The following values are all machine-learning estimates of the named functional's results, rather than calculations or measurements. Some random noise has been added.

For the Al_Si substitutional defect next to an interstitial Co atom in SiGe (F-43m), the ML-HSE06 neutral binding energy (referenced to the two isolated neutral defects, positive if pairing is favoured) is 1.24 eV.
For the binding energy (cost of moving the two defects far apart, all species neutral) for a defect pair in SiGe, ordered as zinc blende (the real alloy is random) with a single B interstitial next to interstitial Pd, the ML-HSE06 value is 1.56 eV.
[ML-HSE06] The defect-defect binding energy for a single Cl atom replacing Si and one Cr atom in an interstitial position in adjacent positions in the Si (Fd-3m) lattice (remark: all defects neutral) is 2.2 eV.
ML-HSE06 | the Ge2B2V cluster in silicon | vacancy-dopant cluster binding energy (amount by which the neutral cluster lies below all its isolated neutral parts) | 2.2 eV
The short answer is that the ML-HSE06 defect binding energy (pair and separate parts all uncharged, positive means bound) for the Fe interstitial as a nearest neighbour of a single Ni atom replacing Si in Si (Fd-3m) is about 1.77 eV.
Going by ML-HSE06, the pair binding strength (energy by which the neutral pair lies below its separate neutral constituents) for Si (Fd-3m) with interstitial Cr sitting right next to Cu substituting for Si should be 2.2 eV.
With the ML-HSE06 functional, the pair dissociation energy (energy needed to split the neutral pair into isolated neutral defects) for Na at an interstitial site adjacent to Sn occupying one Ge site in SiGe works out to 0.3 eV.
In this work, the trap binding energy (last interstitial only, all species neutral, positive if trapped) for a single Zr interstitial added to the dopant-decorated vacancy Mg3V in Ge (Fd-3m) at the ML-HSE06 level is about 2.4 eV.
The binding energy (neutral pair relative to its separate neutral parts, positive if bound) that ML-HSE06 assigns to a single O interstitial paired with Pd substituting for Ge at nearest-neighbour distance in SiGe, ordered as zinc blende (the real alloy is random) is 0.2 eV.
ML-HSE06 | the 1NN complex of the W_i defect with the C-on-Ge substitution in Ge (Fd-3m) | neutral binding energy (referenced to the two isolated neutral defects, positive if pairing is favoured) | 1.8 eV
In the case of a defect pair in SiGe, ordered as zinc blende (the real alloy is random) with one Ta atom in an interstitial position next to the Ru interstitial, the pairing energy (isolated neutral defects minus neutral pair, positive if bound) from ML-HSE06 is 1.25 eV.
The predicted neutral-pair binding energy for the C_i defect as a nearest neighbour of a single W interstitial in germanium, using ML-HSE06, is about 2.1 eV.
[ML-HSE06] The stepwise interstitial binding energy for the complex formed when Mo at an interstitial site joins the vacancy-dopant cluster Ga4V in silicon (remark: all defects neutral) is about 1.7 eV.
The ML-HSE06 result for the pair binding energy (neutral charge states, negative if unbound) of a pair of adjacent defects in SiGe comprising the Ga-on-Si substitution and the F_Ge substitutional defect is about 1.6 eV.
Based on ML-HSE06, the defect-defect binding energy for an extra S atom between lattice sites immediately neighbouring an interstitial Ag atom in germanium (remark: all defects neutral) is estimated at 0.57 eV.
[ML-HSE06] The neutral complex binding energy for SiGe (F-43m) containing Pd substituting for Si and the Ga_Si substitutional defect as nearest neighbours is about 0.1 eV.
The value we adopt for the ML-HSE06 total binding energy (energy released on assembling the neutral cluster from isolated neutral defects) of the Mg3TeV complex in Si (Fd-3m) is about 6.68 eV.
